Approximate values from a learned model for known or invented materials.

IrO2 on ZnO(000-1) | ML-r²SCAN with HSE06 band edges (remark: this method failed a lab check) | barrier height Φ$_{Bn}$ 1.1 eV
ZrSiTe/ML WS$_2$ | ML-r²SCAN+rVV10 | unrelaxed interfacial cleavage energy 0.3 J m-2
Sr8Ga7AgSn8Au16 in P4/nmm | ML-PBEsol | heat of formation -0.6 eV per atom
Cd$_3$Ti deposited on a-Al$_2$O$_3$, with 7 interfacial O atoms per nm² | ML-r2SCAN (remark: a learned potential made the glass) | work of separation with slabs frozen at the interface geometry 2.8 J m-2
Si-Sr-Sc-O glass (cation ratio Si:Sr:Sc = 43:33:24) | an ML model of a learned potential | mass per unit volume 3.5 g cm⁻³
LaYMgBeGa$_2$ in Fm-3m, no. 225, (110) surface | ML-r2SCAN | vacuum work function 3.4 eV
crystalline IrRu deposited on a-HfO$_2$ | ML-r2SCAN (remark: a learned potential made the glass; this method failed a lab check) | gate electrode EWF 4.8 eV
Hf3Re on amorphous Al2O3 with 4.5 O/nm² between them | ML-r2SCAN (remark: a learned potential made the glass) | work of separation with slabs frozen at the interface geometry 3.1 J m-2